Estimates, from a fitted model

# ML-estimated indentation hardness [gigapascals]; ML-estimated average volume per atom [Å³]
V-Co-Pd-Pt compound VCoPdPt is 3.42 13.31
Y-Cu-Pb compound Y$_{3}$Cu$_{4}$Pb is 3.85 20.0
barium thulium oxide (BaTm$_{2}$O$_{4}$) is 7.4 15.23
strontium platinum antimonide (SrPt$_{4}$Sb$_{6}$) is 6.1 22.9
In0.9Yb0.1BO3 is 8.0 10.59
FeCo$_{0.95}$Pd$_{0.05}$NiCr is 1.45 11.69
SrAsI is 1.77 32.4
Nb$_{5}$SiB$_{2}$ is 19.2 14.07
Ta-Ga compound Ta$_{3}$Ga$_{2}$ is 9.8 16.58
Nb6Fe7 (R-3m) is 13.0 14.14
Al$_{2}$GeO is 6.5 15.85
Ba3MgTa1.8Nb0.2O9 (P-3m1) is 11.8 13.63
Mn0.96Fe0.015Ni0.029B0.1Sb0.9S0.996 is 2.79 20.2
Bi1.62Sb0.38Pt is 5.00 24.7
Rb2Be2Ge2O7 is 5.9 14.43
Fe$_{0.9}$Sb$_{2}$Ru$_{0.1}$ is 4.58 20.3
manganese oxide (MnO$_{12}$) is 1.30 14.76
Ta0.9396Hf0.0604 (Im-3m) is 1.63 18.29
O$_{12}$Tb$_{3}$Y$_{5}$ is 8.3 15.02
AgCo0.96Fe0.04O2.058 is 6.7 11.03
Gd2Zn2Ga8Sb8S5 is 3.64 25.1
Rb4Si23 is 6.2 20.6
Ce-Ho compound Ce$_{0.02}$Ho$_{0.98}$ is 0.471 31.3
tantalum molybdenum chromium carbide (TaMo$_{0.8}$Cr$_{0.2}$C) is 11.6 12.52